* barium manganese sulfide (BaMn₄S₈) in #12: ML-hybrid DFT (HSE06) predicted E_gap 0.3 eV